compound  symmetry  system  functional  result
Mg2InAg(101) surface  #123  -  ML-r2SCAN  adsorption energy of OOH by r2SCAN 2.29 eV
AcBiO3(130) surface  #63  -  ML-RPBE  adsorption energy of N by RPBE 2.13 eV
Pd3Pt  Cmmm  (131) surface  an ML model of the study of adsorption in HSE06+D4 (starting from r2SCAN's structures)  adsorption energy of H by HSE06+D4 -0.82 eV
NaZnSnPS(02-21) surface  #160  -  an ML model of the study of adsorption in HSE06+D4 (starting from r2SCAN+rVV10's structures)  adsorption energy of S by HSE06+D4 -0.49 eV
Ag3Sb3As6Pd4(10-10) surface  #164  -  ML-r2SCAN  adsorption energy of O by r2SCAN 0.74 eV
MgGa8CoRu2C2  R3m  (10-14) surface  ML-r2SCAN  adsorption energy of NH3 by r2SCAN -1.08 eV
PdBa2(010) surface  #12  -  ML-RPBE  adsorption energy of C by RPBE 3.40 eV
ScPtGa(210) surface  #62  -  ML-BEEF-vdW, on RPBE's structures  adsorption energy of Cl by BEEF-vdW -1.93 eV
HfZn12Mg3  P4/mmm  (001) surface  ML-RPBE  adsorption energy of H by RPBE 0.20 eV
W3Mo(001) surface  #10  -  ML-RPBE  adsorption energy of N by RPBE -1.65 eV
Ti5FeRu3Pt(101) surface  #71  -  ML-RPBE  adsorption energy of O by RPBE -2.11 eV
C15H18O3(110) surface  #5  -  ML-RPBE  adsorption energy of O by RPBE 2.22 eV
GaTiTe3Br(0001) surface  #164  -  ML-r2SCAN  adsorption energy of H2O by r2SCAN -0.30 eV
Y2As  P-31m  (11-21) surface  ML-r2SCAN  adsorption energy of OH by r2SCAN -3.09 eV
ScRu8Si7(221) surface  #221  -  ML-RPBE  adsorption energy of OH by RPBE -0.80 eV
Hf3FeSi3  C2/m  (20-1) surface  ML-RPBE  adsorption energy of H by RPBE -0.70 eV
Na2FeMg2(101) surface  #141  -  an ML model of the study of adsorption in HSE06+D4 (starting from r2SCAN's structures)  adsorption energy of H by HSE06+D4 -0.48 eV
Fe6InZn(112) surface  #123  -  ML-r2SCAN  adsorption energy of O by r2SCAN -0.97 eV
MgZr2Ni3(121) surface  #62  -  an ML model of the study of adsorption in HSE06 (starting from r2SCAN's structures)  adsorption energy of CO by HSE06 -2.13 eV
Cu3Se2  R32  (10-10) surface  an ML model of the study of adsorption in HSE06 (starting from r2SCAN's structures)  adsorption energy of CO by HSE06 -0.60 eV
BaCoP(110) surface  #64  -  an ML model of the study of adsorption in HSE06+D4 (starting from r2SCAN+rVV10's structures)  adsorption energy of CO by HSE06+D4 -1.94 eV
Co3Zn2Ge2(110) surface  #44  -  ML-RPBE  adsorption energy of H by RPBE -0.42 eV
BaCaSn2Pd2(110) surface  #198  -  ML-BEEF-vdW, on RPBE's structures  adsorption energy of H by BEEF-vdW -0.17 eV
SrCa3Ag4(100) surface  #25  -  ML-RPBE  adsorption energy of OH by RPBE -1.91 eV
Os5ZnCu4(001) surface  #123  -  ML-r2SCAN  adsorption energy of H by r2SCAN -0.34 eV
Mn2CuSn3(001) surface  #65  -  ML-RPBE  adsorption energy of H by RPBE -0.46 eV
ZrAlGe(11-21) surface  #189  -  ML-RPBE  adsorption energy of H by RPBE -0.48 eV
SnV6Te8  P-1  (001) surface  ML-RPBE  adsorption energy of O by RPBE 0.34 eV
Hf2TlGa4Ni2As5  P42  (101) surface  ML-RPBE  adsorption energy of N by RPBE 0.10 eV
Fe4Zr3Sn4(001) surface  #71  -  ML-RPBE  adsorption energy of C by RPBE 1.66 eV
SmZr7Ga2N6  P3  (01-11) surface  ML-RPBE  adsorption energy of O by RPBE -2.25 eV
Al3Co5Si6W3(113) surface  #42  -  ML-r2SCAN  adsorption energy of H by r2SCAN -0.81 eV